Estimated by a model fitted to DFT

PdCoO$_2$ (01-12) [R-3m]/InGaO$_3$ (11-20) [P6$_3$/mmc] junction
functional: estimated r2SCAN+rVV10
remark: this method failed a lab check: work of separation
work of separation: 1.3 J/m²

Im-3m Mo(100) on P6/mmm NbAu2(11-20)
functional: estimated r2SCAN+rVV10
work of separation: 4.2 J/m²

PdAs$_2$ (110) [Pa-3]/Rb$_2$TeCl$_6$ (110) [Fm-3m] junction
functional: estimated r2SCAN+rVV10
remark: this method failed a lab check: work of separation
work of separation: 0.3 J/m²

Pm-3m LaMg(110) on Cc Cu2SnS3(010)
functional: estimated r2SCAN+rVV10
remark: this method failed a lab check: work of separation
work of separation: 2.4 J/m²

AuZn (110) [Pm-3m]/TbPO$_4$ (100) [I4$_1$/amd] junction
functional: estimated r2SCAN+rVV10
remark: this method failed a lab check: work of separation
work of separation: 0.7 J/m²

F-43m GaSb(110) on Cmcm Gd3NbO7(100)
functional: estimated r2SCAN+rVV10
work of separation: 1 J/m²

C2/m NbSb2(20-1) on Fm-3m NaCl(100)
functional: estimated r2SCAN+rVV10
remark: this method failed a lab check: work of separation
work of separation: 0.2 J/m²

Fm-3m Co2MnSi(110) on Pnma PrScO3(100)
functional: estimated r2SCAN+rVV10
remark: this method failed a lab check: work of separation
work of separation: 1.8 J/m²

BaMgF$_4$ (010) [Cmc2$_1$]/ZnCr$_2$O$_4$ (110) [Fd-3m] junction
functional: estimated r2SCAN+rVV10
work of separation: 0.9 J/m²

C2/m TaTe2(20-1) on P-3m1 SrZn2P2(0001)
functional: estimated r2SCAN+rVV10
remark: this method failed a lab check: work of separation
work of separation: 0.4 J/m²

I-42d ZnSnAs2(110) on P-43n Ag3PO4(110)
functional: estimated r2SCAN+rVV10
work of separation: 1.1 J/m²

Ti$_3$Se$_4$ (10-10) [P6$_3$/m]/Pd$_2$B (110) [Pnnm] junction
functional: estimated r2SCAN+rVV10
work of separation: 1.7 J/m²

Tl (0001) deposited on Pd$_2$Si (11−21)
functional: estimated r2SCAN+rVV10
remark: this method has passed no lab check, and failed one on pairs that react
work of separation: 1.5 J/m²

Fm-3m Pt(110) on I4/mmm Ca4As2O(101)
functional: estimated r2SCAN+rVV10
remark: this method failed a lab check: work of separation
work of separation: 2.7 J/m²

CuZn (110) deposited on VSi$_2$ (0001)
functional: estimated r2SCAN+rVV10
remark: this method has passed no lab check, and failed one on pairs that react
work of separation: 2.8 J/m²

ZnO (0001)B [P6$_3$mc]/Ag$_2$BaS$_2$ (0001) [P-3m1] junction
functional: estimated r2SCAN+rVV10
work of separation: 1.2 J/m²

PrHg (110) [Pm-3m]/PrAlO$_3$ (11-20) [R-3c] junction
functional: estimated r2SCAN+rVV10
remark: this method failed a lab check: work of separation
work of separation: 1.8 J/m²

Fm-3m KCl(100) on P-6m2 GaSe(0001)
functional: estimated r2SCAN+rVV10
work of separation: 0.2 J/m²

Pmc21 AlGaN2(100) [wurtzite (11-20)] on P-3m1 La2O3(01-11)
functional: estimated r2SCAN+rVV10
work of separation: 2.1 J/m²

Os (0001) [P6$_3$/mmc]/AlAsO$_4$ (10-12) [P3$_1$21] junction
functional: estimated r2SCAN+rVV10
remark: this method failed a lab check: work of separation
work of separation: 2.3 J/m²

Tc (0001) [P6$_3$/mmc]/ZnS (0001)A [P6$_3$mc] junction
functional: estimated r2SCAN+rVV10
remark: this method failed a lab check: work of separation
work of separation: 1.9 J/m²

TaTe$_2$ (20-1) [C2/m]/Nb$_2$O$_5$ (100) [C2/c] junction
functional: estimated r2SCAN+rVV10
remark: this method failed a lab check: work of separation
work of separation: 0.3 J/m²

MgAu (110) [Pm-3m]/MoSi$_2$ (110) [I4/mmm] junction
functional: estimated r2SCAN+rVV10
work of separation: 2.3 J/m²

RbSmO$_2$ (10-14) [R-3m]/B$_6$As (01-12) [R-3m] junction
functional: estimated r2SCAN+rVV10
work of separation: 1.2 J/m²